Hf3C2P (space group P63/mmc), (10-10) surface plane by ML-r2SCAN meta-GGA => surface energy 1.97 J/m²
AgHg2TlSe4 (space group Pmn21), (010) surface by ML-r2SCAN+rVV10 => surface energy 0.25 J/m²
KTa2Mo2Si8N16 (space group Amm2), (120) surface plane by ML-r2SCAN meta-GGA => surface energy 1.34 J/m²
Sc2ZnGe2 (space group P4/mbm), (211) surface by ML-r2SCAN+rVV10 => surface energy 1.39 J/m²
KCuRh2O4 (space group P-3m1), (21-33) surface plane by ML-r2SCAN meta-GGA => surface energy 1.12 J/m²
BeSiSb2 (space group I-42d), (112) surface plane by ML-r2SCAN+rVV10 => surface energy 0.98 J/m²
La2CoO4 (space group I4/mmm), (100) surface plane by ML-r2SCAN meta-GGA => surface energy 0.98 J/m²
Fe5Si (space group P-3m1), (11-20) surface plane by ML-r2SCAN meta-GGA => surface energy 2.32 J/m²
Eu2MgReO6 (space group P21/c), (010) surface plane by ML-r2SCAN meta-GGA => surface energy 1.43 J/m²
LiAg3In4S8 (space group R-3m), (02-21) surface plane by ML-r2SCAN meta-GGA => surface energy 0.43 J/m²
Y19Zr13NbN33 (space group P3m1), (11-20) surface plane by ML-r2SCAN meta-GGA => surface energy 1.86 J/m²
O5Pd3 (space group C2/m), (110) surface plane by ML-r2SCAN meta-GGA => surface energy 1.06 J/m²